Surrogate-model predictions

the cubic Fe(110)/hexagonal TiSe(10-10) interface was studied in ML-predicted r²SCAN+rVV10, where its ideal work of separation equals 2.84 J m⁻². Co(0001) on YAlO3(001) (orthorhombic perovskite structure) was studied in ML-predicted r²SCAN+rVV10 (remark: this method failed a lab check: a work of adhesion's change between two substrates), where its ideal work of separation equals 1.56 J m⁻².